trigonal CsK2ScP2O8 (P-3m1, No. 164) by ML-r²SCAN+rVV10 -> effective mass of electrons 1.54 m0
rhombohedral WS2 (R3m, No. 160), Br at the S position, growth conditions most conducive to defect formation by ML-r²SCAN+rVV10 with HSE06 band edges (remark: further charges may be stable) -> E_form (E_F at midgap) 1.72 eV
FeCuP2Se6 (2L) by ML-r²SCAN+rVV10 (remark: this method failed a lab check) -> interfacial work of separation 0.279 J m⁻²
rhombohedral Au6Ca2Ge3 (R-3c, No. 167) by ML-r2SCAN -> resistivity ρ at 300 K 84 μΩ-cm
CuAl2 (110) (I4/mcm)/Al2O3 (01-12) (R-3c) Schottky contact, lattice match 2 by ML-r²SCAN+rVV10 with HSE06 band edges (remark: this method failed a lab check) -> n-type Schottky barrier 3.31 eV
tetragonal Mo4Cu4Pd (I4/mmm, No. 139) by ML-r2SCAN -> plasma frequency ω_p 4.39 eV
In(101) on PbF2(110) (fluorite structure) by ML-r²SCAN+rVV10 with HSE06 band edges -> n-type Schottky barrier 1.96 eV
PdSi/N-terminated diamond (001) by ML-r²SCAN with HSE06 band edges (remark: this method failed a lab check) -> n-type Schottky barrier 3.21 eV
cubic RuTi3 (Pm-3n, No. 223), (221)-oriented surface by ML-r2SCAN -> surface energy γ 2.13 J m⁻²
tetragonal YTiN2 (I41/amd, No. 141) by ML-r²SCAN, quasi-harmonic to first order -> α_V/3 at 300 K (r2SCAN) 8.9 10⁻⁶/K
triclinic Zn8RuGe7As12P4 (P1, No. 1) by ML-r2SCAN -> shear modulus 44.9 GPa
orthorhombic C6H12Cl2GeSe2 (Cmc21, No. 36) by ML-HSE06 -> electronic dielectric constant 3.42
LaCu2/c-BN (001) by ML-r²SCAN with HSE06 band edges (remark: this method failed a lab check) -> n-type Schottky barrier 3.59 eV
tetragonal RhMgCaGe2 (I-4m2, No. 119) by ML-r2SCAN -> plasma frequency ω_p 4.08 eV
rhombohedral Bi8Pt3Rh (R-3, No. 148), (11-23)-oriented surface by ML-r²SCAN+rVV10 -> surface energy γ 0.96 J m⁻²
a-Se-As-Te (29 at.% As and 25 at.% Te, balance Se) by ML-r²SCAN+rVV10 (remark: a learned potential made the glass) -> modulus of elasticity 15.9 GPa